Surrogate-model predictions for real and hypothetical materials.

According to ML-r2SCAN meta-GGA, a Cr$_3$Ta gate on ZrO$_2$, interfacial oxygen 7 nm⁻² (remark: a learned potential made the glass) has an unrelaxed interfacial separation energy per unit area of 3.0 J/m2. At the ML-r²SCAN+rVV10 with HSE06 band edges level, trigonal SnSe$_2$(0001) on a ferroelectric orthorhombic HfO$_2$(110) substrate shows a valence band offset ΔE$_v$ (positive if lower in the substrate) of 0.5 eV. According to ML-RPBE, the (001) surface of W2AlSn3 in P4mm has a ΔE$_{ads}$(COOH) at the RPBE level of -0.4 eV. According to ML-r²SCANh, Na$_5$Mo$_3$Si$_4$O$_{12}$ in C2/m, no. 12 (remark: without LO-TO splitting) has a highest optical phonon frequency at Γ of 1031 cm⁻¹. At the ML-r²SCAN+U level, Cr$_3$B$_7$O$_{13}$F in F$\bar{4}$3c, no. 219 (remark: without LO-TO splitting) shows a highest optical phonon frequency at Γ of 1253 cm⁻¹. According to ML-r2SCAN meta-GGA, gold dissolved at low concentration in Hf in P6/mmm, no. 191 has a heat of solution ΔH$_{sol}$ from the pure element of -0.5 eV. According to ML-r2SCAN meta-GGA, K5Mo4O14F in C2/c has a predicted band gap of 4.4 eV. At the ML-r2SCAN meta-GGA level, ZrTiN2 in R-3m shows an intrinsic resistivity at 300 K of 21 micro-ohm cm.